Properties predicted by machine learning for real and hypothetical materials (not calculations).

With ML-HSE06, we obtain for triclinic Al4I3O18Sb5Sr4 (#2) a predicted least direct gap of 3.65 eV.
Calculations on rhombohedral K2MnO11Te3 (#167) with ML-HSE06 yield a predicted least direct gap of 2.49 eV.
With ML-HSE06, we obtain for rhombohedral Na3PdSe2 (#155) a predicted least direct gap of 0.89 eV.
Calculations on orthorhombic As7Au3Cu3FrK14 (#19) with ML-HSE06 yield a predicted least direct gap of 1.58 eV.
Calculations on monoclinic C2CeLiO6 (#15) with ML-r2SCAN+U yield a predicted least direct gap of 2.08 eV.
With ML-r2SCAN+rVV10, we obtain for monoclinic Br5PuTl (#15) a predicted least direct gap of 0.76 eV.
With ML-r2SCAN, we obtain for monoclinic AlF5Zn (#15) a predicted least direct gap of 6.31 eV.
With ML-HSE06, we obtain for triclinic Ge6O13Ra (#2) a predicted least direct gap of 4.70 eV.
With ML-r2SCAN+rVV10, we obtain for orthorhombic Cu4Nb2O9 (#60) a predicted least direct gap of 1.02 eV.
With ML-GW (G₀W₀@r2SCAN), we obtain for tavorite vanadium fluorophosphate a predicted least direct gap of 2.36 eV.
With ML-r2SCAN, we obtain for orthorhombic strontium bromide (SrBr2) (#61) a predicted least direct gap of 5.23 eV.
Calculations on tetragonal As4BeMgSi2 (#82) with ML-r2SCAN+rVV10 yield a predicted least direct gap of 1.41 eV.
Calculations on orthorhombic CrO16W3 (#38) with ML-r2SCAN yield a predicted least direct gap of 1.41 eV.
Calculations on VAsO4 (P-1) with ML-r2SCAN+rVV10 yield a predicted least direct gap of 1.35 eV.
Calculations on rhombohedral Al2CrO6V (#146) with ML-HSE06 yield a predicted least direct gap of 3.19 eV.
With ML-HSE06+D3, we obtain for tetragonal GaNaTe2 (#122) a predicted least direct gap of 2.32 eV.
With ML-r2SCAN+U, we obtain for tetragonal Ca3Cl2Fe4O11Sb2 (#139) a predicted least direct gap of 1.81 eV.
Calculations on KNaCeF6 (P-31c) with ML-HSE06 yield a predicted least direct gap of 5.48 eV.
Calculations on tetragonal Cl4IRb (#140) with ML-r2SCAN+rVV10 yield a predicted least direct gap of 2.67 eV.
With ML-GW (G₀W₀@r2SCAN), we obtain for monoclinic AsK2NaO4 (#12) a predicted least direct gap of 7.21 eV.
With ML-r2SCAN+rVV10, we obtain for orthorhombic O3PbRb4 (#47) a predicted least direct gap of 2.41 eV.
Calculations on triclinic Be4NiO12V3 (#2) with ML-r2SCAN+U yield a predicted least direct gap of 0.89 eV.
With ML-r2SCAN+rVV10, we obtain for C9H6CoN6O2 (C2/m) a predicted least direct gap of 1.40 eV.
With ML-HSE06, we obtain for cubic H8N8NaO12Zn (#202) a predicted least direct gap of 2.66 eV.